Machine-learning estimates, not calculations

1. rutile GeO2, +1 state of diffusing Cr interstitials: ML-predicted r2SCAN migration energy 0.54 eV
2. CaF2, Au on interstitial sites with charge +3, fluorite-type: surrogate r2SCAN energy barrier for diffusion (excluding formation) 2.19 eV
3. CdTe (F-43m), Hf migration by the vacancy mechanism, zinc-blende, on Cd's site, paired with a vacancy of Cd, charge -2: ML-predicted HSE06 rate-limiting migration barrier 1.56 eV
4. rhombohedral LiTaO3, Re interstitial, q = +1: ML-predicted r2SCAN long-range migration barrier 1.66 eV
5. hafnon, HfSiO4, +1 state of the As_O-V_O pair: estimated HSE06 migration barrier 2.77 eV
6. In2O3, Ti atom at an interstitial site carrying total charge +2, bixbyite: ML-predicted r2SCAN migration energy 1.66 eV
7. Y3Al5O12 (Ia-3d), -3 state of interstitial N, garnet: ML-r2SCAN migration enthalpy 1.38 eV
8. InP, Ge on interstitial sites [0], zinc-blende: surrogate r2SCAN diffusion barrier 0.85 eV
9. SiC (P63mc), 0 state of the Hf_Si–V_Si complex, 4H: ML-r2SCAN migration enthalpy 5.3 eV
10. SiO2, As_O-V_O pair in charge state +3, α-quartz: ML-predicted r2SCAN migration barrier 3.52 eV
11. zircon, ZrSiO4, N(O) diffusing via V(O) carrying total charge +3: estimated r2SCAN migration energy 2.07 eV
12. Cu2O (Pn-3m), interstitial hafnium diffusion, cuprite, charge +4: estimated r2SCAN rate-limiting migration barrier 1.07 eV
13. InGaZnO4, interstitial As in charge state +5, ordered crystalline: estimated r2SCAN kinetic barrier to long-range diffusion 1.96 eV
14. Ge (Fd-3m), migration of interstitial Au, diamond-cubic, charge +1: ML-r2SCAN kinetic barrier to long-range diffusion 0.19 eV
15. Si3N4 (P63/m), Zn interstitial in charge state +2, β-phase: surrogate r2SCAN long-range migration barrier 0.03 eV
16. β-Ga2O3, P on O moving with a neighbouring V_O in the -1 charge state: ML-r2SCAN migration barrier 3.64 eV